Machine-learning estimates for real and hypothetical materials (not simulated directly).

| crystal | symmetry | system | method | remark | result |
|---|---|---|---|---|---|
| orthorhombic TaAu2 | Immm | - | ML-r2SCAN meta-GGA | - | intrinsic resistivity at 300 K 16.2 micro-ohm cm |
| interface of AgTaO3 with SrZrO3, pseudomorphic on Ba0.5Sr0.5TiO3(001) | - | - | an ML model of a dielectric-dependent hybrid + SOC | this method failed a lab check | conduction-band offset (SrZrO3 minus AgTaO3) 1.64 eV |
| MnCoGe | Pnma | - | ML-r2SCAN meta-GGA | - | bare plasma frequency ω_pl 2.96 eV |
| tetragonal ScZnGa6 | P4/mmm | (1 1 2) surface | ML-r2SCAN meta-GGA | - | surface energy σ 0.64 J/m² |
| hexagonal SrGaAsO | P63mc | T = 300 K | ML-r2SCAN meta-GGA | - | isotopically pure κ_ph 8.6 W/mK |
| orthorhombic Cu3Sn(100)/wurtz-stannite Cu2MgSiS4(010) | - | - | ML-r2SCAN+rVV10 | this method failed a lab check | W_sep 0.68 J/m² |
| monoclinic SrYCu5Pb5S10 | P21 | temperature: 300 | ML-r2SCAN meta-GGA | - | direction-averaged phonon thermal conductivity of the isotopically pure crystal at 300 K from the Boltzmann transport equation with r2SCAN 0.57 W/mK |
| hexagonal C | P63/mmc | dilute Ru impurity | ML-r2SCAN+rVV10 | - | ΔH_sol (elemental solute reference) 5.32 eV |
| Ta2Co on AlN(10-10) | - | - | ML-r2SCAN with HSE06 band edges | this method failed a lab check | n-type barrier height 2.57 eV |
| a-Ge29As22Te49 (at.%) | - | - | ML-r2SCAN with HSE06's shift | a learned potential made the glass; this method failed a lab check | predicted Tauc band gap 0.57 eV |
| In0.125Ga0.875As/In0.6875Al0.3125As0.875Sb0.125 on In0.8125Ga0.1875As(001) | - | - | ML-HSE06 + SOC | this method failed a lab check | valence-band offset (In0.125Ga0.875As minus In0.6875Al0.3125As0.875Sb0.125) 0.22 eV |
| amorphous Al78Co22 oxynitride with 25% N | - | - | ML-r2SCAN with HSE06's shift | a learned potential made the glass; this method failed a lab check | predicted Tauc band gap 3.90 eV |
| tetragonal Sc5Cu4Al | P4/mmm | - | ML-r2SCAN meta-GGA | - | compression modulus 92 GPa |
| tetragonal YBiV2O8 | I-4m2 | - | ML-HSE06 hybrid DFT | - | high-frequency dielectric constant 4.40 |
| orthorhombic VCr2Al6 | C222 | (0 1 1) surface | ML-r2SCAN meta-GGA | - | work function 4.33 eV |
| amorphous As14Si43Se43 | - | - | ML-HSE06 hybrid DFT | a learned potential made the glass | predicted bandgap energy with band tails omitted 2.37 eV |